Rough figures, taken from calculations and perturbed at random

{"formula": "wurtzite GaN", "sg": "P63mc", "case": "Zn on the Ga sublattice paired with substitutional Cd on the Ga site at nearest-neighbour distance", "xc": "approximate HSE06", "-1/-2 transition level relative to the CBM (downward) [eV]": 1.85}
{"formula": "bixbyite In2O3", "sg": "Ia-3", "case": "extra, interstitial O atom", "xc": "approximate HSE06", "ε(+1/0) measured down from the conduction band edge [eV]": 1.55}
{"formula": "β-Si3N4", "case": "V_N defect and one H atom in an interstitial position side by side", "xc": "approximate HSE06", "remark": "v_N–H_i(-4) may not be converged; at or just beyond a band edge in HSE06", "-3/-4 thermodynamic level below the CBM [eV]": 0.13}
{"formula": "α-Al2O3", "case": "Ga on Al's site next to a vacancy of Al", "xc": "approximate HSE06", "remark": "Ga_Al–v_Al can rearrange into a lower defect", "charge transition level (0/-1) below the conduction band minimum [eV]": 6.44}
{"formula": "wurtzite AlN", "sg": "P63mc", "case": "first-neighbour pair formed by a single Zn atom replacing Al and Mg substituting for Al", "xc": "approximate HSE06", "energy of the +1/0 transition below the conduction band bottom [eV]": 5.14}
{"formula": "rhombohedral LaAlO3", "case": "1NN complex of a single H interstitial with a single Mg atom replacing Al", "xc": "approximate HSE06", "ε(+2/+1) measured down from the conduction band edge [eV]": 5.54}
{"formula": "hexagonal La2O3", "case": "Y at a La site", "xc": "approximate HSE06", "distance of the +1/0 level below the conduction band [eV]": 4.74}
{"formula": "crystalline InGaZnO4, with Ga and Zn ordered in rows", "case": "V_Ga defect directly beside substitutional N on the O site", "xc": "approximate HSE06", "remark": "the host may rearrange around N_O–v_Ga(+2); the host may rearrange around N_O–v_Ga(+1)", "transition level below conduction band (+2/+1) [eV]": 0.87}
{"formula": "c-BN", "case": "nearest-neighbour configuration of C on the B sublattice and a single S atom replacing N", "xc": "approximate HSE06", "remark": "C_B–S_N(0) can rearrange into a lower defect; C_B–S_N(-2) can rearrange into a lower defect; C_B–S_N(-2) has rearranged away from the named sites; C_B–S_N can rearrange into a lower defect", "distance of the 0/-2 level below the conduction band [eV]": 0.41}
{"formula": "Hf0.5Zr0.5O2 in hafnia's polar orthorhombic form, with Hf and Zr in alternate (001) planes", "case": "nearest-neighbour pair of a single Sc atom replacing Hf and the Y-on-Hf substitution", "xc": "approximate HSE06", "remark": "the host may rearrange around Sc_Hf–Y_Hf(+2); the host may rearrange around Sc_Hf–Y_Hf(+1)", "CBM-referenced depth of ε(+2/+1) [eV]": 5.07}
{"formula": "monoclinic HfO2", "sg": "P21/c", "case": "lanthanum at a hafnium site beside carbon substituting for oxygen", "xc": "approximate HSE06", "transition level below conduction band (-1/-2) [eV]": 2.02}
{"formula": "2H-MoS2", "sg": "P63/mmc", "case": "nearest-neighbour configuration of a single Mo vacancy and Se at a site normally held by S", "xc": "approximate HSE06", "distance of the -1/-2 level below the conduction band [eV]": 0.59}
{"formula": "4H-SiC", "sg": "P6₃mc, #186", "case": "missing C atom complexed with vanadium replacing Si", "xc": "approximate hybrid DFT (HSE06)", "E_CBM - E(0/-1) [eV]": 1.73}